Estimates from a network trained on simulations:

Q: What does ML-r2SCAN with HSE06's shift give for amorphous Ti85Nb10Pb5 oxide (remark: a learned potential made the glass; this method failed a lab check)?
A: The estimated Tauc gap is 3.92 eV.

Task: estimate the ML-r2SCAN with HSE06's shift result for glassy As50Se28Nb22 (remark: a learned potential made the glass; this method failed a lab check).
Answer: estimated Tauc gap 1.46 eV

Task: estimate the ML-r2SCAN with HSE06's shift result for amorphous Al52Hf31Sr17 oxide (remark: a learned potential made the glass; this method failed a lab check).
Answer: estimated Tauc gap 5.75 eV

Task: estimate the ML-r2SCAN with HSE06's shift result for glassy Nb0.64P0.36O1.12N0.92 (remark: a learned potential made the glass; this method failed a lab check).
Answer: estimated Tauc gap 3.09 eV

Task: estimate the ML-r2SCAN with HSE06's shift result for amorphous Si43Pb39Nb18 oxide (remark: a learned potential made the glass; this method failed a lab check).
Answer: estimated Tauc gap 4.12 eV

Task: estimate the ML-r2SCAN with HSE06's shift result for glassy Se40Ge36Si13In11 (remark: a learned potential made the glass; this method failed a lab check).
Answer: estimated Tauc gap 0.69 eV

Task: estimate the ML-r2SCAN with HSE06's shift result for glassy Lu2O3-doped HfO2 (3.6 mol% Lu2O3) (remark: a learned potential made the glass; this method failed a lab check).
Answer: estimated Tauc gap 5.48 eV

Q: What does ML-r2SCAN with HSE06's shift give for glassy Al2O3-MgO-B2O3-SiO2 (25.4 mol% Al2O3, 22.5 mol% SiO2 and 15.5 mol% B2O3, balance MgO) (remark: a learned potential made the glass; this method failed a lab check)?
A: The estimated Tauc gap is 6.02 eV.

Task: estimate the ML-r2SCAN with HSE06's shift result for glassy HfO2-Ta2O5-MgO (30.1 mol% MgO and 15.6 mol% Ta2O5, balance HfO2) (remark: a learned potential made the glass; this method failed a lab check).
Answer: estimated Tauc gap 5.06 eV

Q: What does ML-r2SCAN with HSE06's shift give for amorphous La67Hf33 oxide (remark: a learned potential made the glass; this method failed a lab check)?
A: The estimated Tauc gap is 5.24 eV.

Q: What does ML-r2SCAN with HSE06's shift give for glassy S65P35 (remark: a learned potential made the glass; this method failed a lab check)?
A: The estimated Tauc gap is 2.72 eV.

Q: What does ML-r2SCAN with HSE06's shift give for glassy As37S36Ge19Se8 (remark: a learned potential made the glass; this method failed a lab check)?
A: The estimated Tauc gap is 1.51 eV.

Q: What does ML-r2SCAN with HSE06's shift give for glassy In2O3-GeO2-SnO2-ZnO (28.2 mol% GeO2, 24.4 mol% SnO2 and 19.2 mol% ZnO, balance In2O3) (remark: a learned potential made the glass; this method failed a lab check)?
A: The estimated Tauc gap is 2.40 eV.

Q: What does ML-r2SCAN with HSE06's shift give for amorphous Mg38Sb10Se41Te11 (remark: a learned potential made the glass; this method failed a lab check)?
A: The estimated Tauc gap is 1.97 eV.

Q: What does ML-r2SCAN with HSE06's shift give for amorphous Ba78Zr22 oxide (remark: a learned potential made the glass; this method failed a lab check)?
A: The estimated Tauc gap is 4.19 eV.

Task: estimate the ML-r2SCAN with HSE06's shift result for amorphous Hf49Lu33Bi10Si8 oxide (remark: a learned potential made the glass; this method failed a lab check).
Answer: estimated Tauc gap 4.52 eV

Task: estimate the ML-r2SCAN with HSE06's shift result for glassy Al0.83Lu0.17O0.7N0.53 (remark: a learned potential made the glass; this method failed a lab check).
Answer: estimated Tauc gap 4.25 eV

Task: estimate the ML-r2SCAN with HSE06's shift result for amorphous Si77B23 oxynitride with 36% N (remark: a learned potential made the glass; this method failed a lab check).
Answer: estimated Tauc gap 5.35 eV

Task: estimate the ML-r2SCAN with HSE06's shift result for amorphous Zr49Y24Hf17Si10 oxide (remark: a learned potential made the glass; this method failed a lab check).
Answer: estimated Tauc gap 5.30 eV

Q: What does ML-r2SCAN with HSE06's shift give for amorphous Sn71Ge18Ni11 oxide (remark: a learned potential made the glass; this method failed a lab check)?
A: The estimated Tauc gap is 2.40 eV.

Task: estimate the ML-r2SCAN with HSE06's shift result for glassy Zr0.55B0.45O0.39N0.92 (remark: a learned potential made the glass; this method failed a lab check).
Answer: estimated Tauc gap 3.11 eV

Task: estimate the ML-r2SCAN with HSE06's shift result for glassy Hf0.75Lu0.25O1.66N0.14 (remark: a learned potential made the glass; this method failed a lab check).
Answer: estimated Tauc gap 4.45 eV

Task: estimate the ML-r2SCAN with HSE06's shift result for glassy Ta2O5-Lu2O3-PbO-SiO2 (18.6 mol% PbO, 14.4 mol% Lu2O3 and 11.9 mol% SiO2, balance Ta2O5) (remark: a learned potential made the glass; this method failed a lab check).
Answer: estimated Tauc gap 4.60 eV

Task: estimate the ML-r2SCAN with HSE06's shift result for glassy SiO2-P2O5-Nb2O5 (23.5 mol% P2O5 and 23.5 mol% Nb2O5, balance SiO2) (remark: a learned potential made the glass; this method failed a lab check).
Answer: estimated Tauc gap 4.44 eV

Task: estimate the ML-r2SCAN with HSE06's shift result for glassy Al2O3-MgO-SiO2 (42.9 mol% MgO and 14.3 mol% SiO2, balance Al2O3) (remark: a learned potential made the glass; this method failed a lab check).
Answer: estimated Tauc gap 5.28 eV

Task: estimate the ML-r2SCAN with HSE06's shift result for glassy Se64Ge25Te11 (remark: a learned potential made the glass; this method failed a lab check).
Answer: estimated Tauc gap 1.50 eV

Q: What does ML-r2SCAN with HSE06's shift give for glassy Ge36Te29Si25Sb10 (remark: a learned potential made the glass; this method failed a lab check)?
A: The estimated Tauc gap is 0.51 eV.

Q: What does ML-r2SCAN with HSE06's shift give for amorphous As27Ge10Te63 (remark: a learned potential made the glass; this method failed a lab check)?
A: The estimated Tauc gap is 0.68 eV.

Task: estimate the ML-r2SCAN with HSE06's shift result for amorphous Sb33Ga16Si9Te42 (remark: a learned potential made the glass; this method failed a lab check).
Answer: estimated Tauc gap 0.60 eV

Q: What does ML-r2SCAN with HSE06's shift give for glassy Si0.58B0.29Al0.13O0.57N0.82 (remark: a learned potential made the glass; this method failed a lab check)?
A: The estimated Tauc gap is 4.90 eV.

Task: estimate the ML-r2SCAN with HSE06's shift result for glassy As53Se37Ge10 (remark: a learned potential made the glass; this method failed a lab check).
Answer: estimated Tauc gap 1.24 eV

Q: What does ML-r2SCAN with HSE06's shift give for amorphous Al75Co25 oxynitride with 73% N (remark: a learned potential made the glass; this method failed a lab check)?
A: The estimated Tauc gap is 3.33 eV.